Output of a DFT surrogate for known or invented materials (not first-principles results)

## CuLi₃I₄(001) surface (I4̄2m, tetragonal)
ML-r²SCAN+rVV10 results
ionization potential (IP): 6.0 eV

## Ca5Sn2P6 (Pbam), (100) surface
ML-DFT (r2SCAN) results
ionization potential (IP): 3.2 eV

## Ta₃LaSr₂O₁₁(001) surface (Immm, orthorhombic)
ML-DFT (r2SCAN) results
ionization potential (IP): 6.7 eV

## Ga₂₄Si₅CO₄₈(111) surface (P2/m, monoclinic)
ML-DFT (r2SCAN) results
ionization potential (IP): 7.3 eV

## RhAsO₄(211) surface (Imma, orthorhombic)
ML-DFT (r2SCAN) results
ionization potential (IP): 6.3 eV

## Ca3RaO4 (Pmmn), (101) surface
ML-DFT (r2SCAN) results
ionization potential (IP): 3.4 eV

## Nd2O3 (R-3c), (01-15) surface
ML-DFT (r2SCAN) results
remark: 4f levels left out
ionization potential (IP): 4.5 eV

## V₂CaS₆(001) surface (C2/m, monoclinic)
ML-DFT (r2SCAN) results
ionization potential (IP): 6.3 eV

## FeLaOS₂(010) surface (Pmn2₁, orthorhombic)
ML-r²SCAN+D4 results
ionization potential (IP): 5.9 eV

## PtBaO₃(011̄5) surface (R3c, rhombohedral)
ML-DFT (r2SCAN) results
ionization potential (IP): 4.7 eV

## HfO₇N₂(110) surface (Cmc2₁, orthorhombic)
ML-r²SCAN+U+rVV10 results
ionization potential (IP): 8.5 eV

## Na₄ZnGe₂Mo₂O₁₃(100) surface (I4₁md, tetragonal)
ML-DFT (r2SCAN) results
ionization potential (IP): 6.1 eV

## InRe4C14O14I3 (C2/c), (001) surface
ML-r²SCAN+rVV10 results
ionization potential (IP): 6.1 eV

## Ca4Ti3Nb2O15 (R-3m), (01-12) surface
ML-DFT (r2SCAN) results
ionization potential (IP): 6.2 eV

## GaSr₂PN₄(010) surface (Pc, monoclinic)
ML-DFT (r2SCAN) results
ionization potential (IP): 2.9 eV

## Cs2CdPb (Cmcm), (130) surface
ML-r²SCAN+rVV10 results
ionization potential (IP): 2.1 eV

## MgCaZnAs₂(130) surface (Cmc2₁, orthorhombic)
ML-r²SCAN+rVV10 results
ionization potential (IP): 4.0 eV

## Sn₆Cd₉Be₃Pr₂P₁₈(110) surface (I4̄, tetragonal)
ML-DFT (r2SCAN) results
remark: 4f levels left out
ionization potential (IP): 5.2 eV

## ThIn₂Ca₂MgO₈(113) surface (P4/nbm, tetragonal)
ML-DFT (r2SCAN) results
ionization potential (IP): 5.2 eV

## CaSnF6 (P-31c), (11-24) surface
ML-r²SCAN+rVV10 results
ionization potential (IP): 9.6 eV

## Zn₄Gd₃B₂As₃O₇(100) surface (P2₁/c, monoclinic)
ML-DFT (r2SCAN) results
ionization potential (IP): 4.1 eV

## TiO₂(101) surface (P4₁2₁2, tetragonal)
ML-DFT (r2SCAN) results
ionization potential (IP): 7.7 eV

## PbAl2S4 (P4/nnc), (100) surface
ML-r²SCAN+rVV10 results
ionization potential (IP): 6.8 eV

## Sn₃BaTe₂SO₁₁(010) surface (Cm, monoclinic)
ML-r²SCAN+rVV10 results
ionization potential (IP): 5.6 eV

## BiNd₃O₆(100) surface (Cmc2₁, orthorhombic)
ML-DFT (r2SCAN) results
remark: 4f levels left out
ionization potential (IP): 4.2 eV

## antifluorite Na₂O(111) surface
ML-r²SCAN+rVV10 results
ionization potential (IP): 3.1 eV

## Zn₅BaP₄(112̄0) surface (R3m, rhombohedral)
ML-DFT (r2SCAN) results
ionization potential (IP): 4.0 eV

## CuClF (Pnma), (101) surface
ML-DFT (r2SCAN) results
ionization potential (IP): 7.1 eV

## CsKMn2Cl6 (C2/c), (110) surface
ML-DFT (r2SCAN) results
ionization potential (IP): 6.2 eV

## Ba2LaBiO6 (Fm-3m), (210) surface
ML-DFT (r2SCAN) results
ionization potential (IP): 4.2 eV

## MgCa₂S₃(110) surface (P4̄3n, cubic)
ML-r²SCAN+rVV10 results
ionization potential (IP): 5.3 eV

## Tc₃Ti₂Li₁₁K₆F₃₂(010) surface (Cc, monoclinic)
ML-r²SCAN+U results
ionization potential (IP): 4.2 eV